Note: every value here is a machine-learned estimate of the named method's result; none was calculated or measured. Some random noise has been added.

Next is the Pt-Ru pair (Pt$_{i}$–Ru$_{In}$) in bixbyite indium(III) oxide (Ia$\bar{3}$), where ML-HSE06 puts the association energy (neutral defects, positive = bound) at about 0.8 eV.
The ML-HSE06 value of the pair dissociation energy (energy needed to split the neutral pair into isolated neutral defects) for a single Cu adatom and Ta at a site normally held by W side by side in ML WS2 is 1.9 eV.
The predicted binding energy (positive if they attract) (between neutral defects) for the (Be_{Mg} + Fe_{Mg}) complex in rock-salt MgO, using ML-HSE06, is 1.1 eV.
Note that the ML-HSE06 association energy for neutral pair from neutral constituents (isolated defects minus complex) for a pair made of Be substituting for Si and As substituting for O (BeSi–AsO) in quartz (SiO2) (No. 154) is about 4.77 eV.
Note on a Br dopant on an As site adjacent to a Te dopant on an As site in zinc-blende GaAs (F-43m): binding energy (positive if they attract) (between neutral defects) with ML-HSE06 is about -0.1 eV.
The entry for Bi on Cu's site next to interstitial Ni in Cu2O (Pn-3m) records the ML-HSE06 Eb (neutral pair from neutral constituents, energy cost of separating the pair) as about 1.4 eV.
In the case of a pair made of interstitial Ag and substitutional Ga on the N site (Ag(i)–Ga(N)) in sinoite (Si2N2O), the binding energy (neutral defects, positive means attraction) from ML-HSE06 is 3.9 eV.
The short answer is that the ML-HSE06 binding energy (positive if they attract) (between neutral defects) for Ta_W–C_W in 2H-tungsten diselenide (No. 194) is 0.27 eV.
The ML-HSE06 functional places the binding energy for neutral defects (> 0 is attractive) for interstitial Mn paired with a P monovacancy in zinc-blende indium phosphide (F-43m) at 2.4 eV.
If ML-HSE06 is used for the phosphorus-vacancy pair (P_O–V_Ti) in anatase TiO2 (I41/amd), the resulting binding energy E_b (positive means attraction) for neutral pair from neutral constituents is 6.7 eV.
The ML-HSE06 functional places the binding energy (positive if they attract) (between neutral defects) for B at an interstitial site complexed with a Zn vacancy in cubic ZnTe at 4.3 eV.
The ML-HSE06 result for the pairing energy for neutral pair from neutral constituents (energy cost of separating the pair) of the Ag_{B}–Ta_{i} pair in zinc-blende boron nitride is 5.04 eV.
With ML-HSE06, the binding energy (neutral pair relative to its separate neutral parts, positive if bound) for one Zn atom adsorbed on the sheet adjacent to a single Zr adatom in ML MoTe2 is -0.44 eV.
Question: For the Bi-on-S substitution with N on the S sublattice as its nearest neighbour in ML MoS2, what is the binding energy (cost of moving the two defects far apart, all species neutral) in ML-HSE06? Answer: 0.7 eV.
Entry for Bi on Cu's site next to Li on Cu's site in Cu2O (Pn-3m): ML-HSE06 complex binding energy (neutral pair from neutral constituents, positive if bound) = 1.05 eV.
